Within ML-r²SCAN, hexagonal MnCa3N3 (P63/m) (absolute temperature 300 K) is found to have a Wigner coherence term as a percentage of total κL of 5.5. rhombohedral Sn2YLaKCsS8 (R3m) (absolute temperature 300 K) was studied in ML-r²SCAN+rVV10, where its Wigner coherence term as a percentage of total κL equals 13.3. rhombohedral AlMg2BiO6 (R3) (absolute temperature 300 K) was studied in ML-r²SCAN, where its Wigner coherence term as a percentage of total κL equals 2.8. Within ML-r²SCAN, CdBe3S4 (R3m) (at 300 K) is found to have a Wigner coherence term as a percentage of total κL of 1.1. Within ML-r²SCAN, hexagonal lanthanum oxyfluoride (P-62m) (absolute temperature 300 K) is found to have a Wigner coherence term as a percentage of total κL of 7.3. Within ML-r²SCAN+rVV10, tetragonal AlScAg2Te4 (I-4) (absolute temperature 300 K) is found to have a Wigner coherence term as a percentage of total κL of 15.7. Within ML-r²SCAN, cubic Y3CsF10 (Fm-3m) (absolute temperature 300 K) is found to have a Wigner coherence term as a percentage of total κL of 16.7. Within ML-r²SCAN+rVV10, orthorhombic gallium(III) telluride (Imm2) (absolute temperature 300 K) is found to have a Wigner coherence term as a percentage of total κL of 0.8. Within ML-r²SCAN+rVV10, monoclinic Th2Mg2Sb3As (C2) (absolute temperature 300 K) is found to have a Wigner coherence term as a percentage of total κL of 3.6. TlCoPO4 (P21) (at 300 K) was studied in ML-r²SCAN+U, where its Wigner coherence term as a percentage of total κL equals 38.9. Within ML-r²SCAN+rVV10, rhombohedral GdKSe2 (R-3m) (absolute temperature 300 K) is found to have a Wigner coherence term as a percentage of total κL of 2.0. Within ML-r²SCAN, Li2Pb(OH)6 (Fmm2) (at 300 K) is found to have a Wigner coherence term as a percentage of total κL of 15.6. Within ML-r²SCAN, triclinic AgGeF6 (P-1) (absolute temperature 300 K) is found to have a Wigner coherence term as a percentage of total κL of 8.7. Within ML-r²SCAN+rVV10, rhombohedral DyNd3K4S8 (R-3m) (absolute temperature 300 K) is found to have a Wigner coherence term as a percentage of total κL of 5.4. Within ML-r²SCAN, monoclinic C12H14CaN2O8 (C2/m) (absolute temperature 300 K) is found to have a Wigner coherence term as a percentage of total κL of 29.3. monoclinic MoYN3 (P21/m) (absolute temperature 300 K) was studied in ML-r²SCAN, where its Wigner coherence term as a percentage of total κL equals 2.1.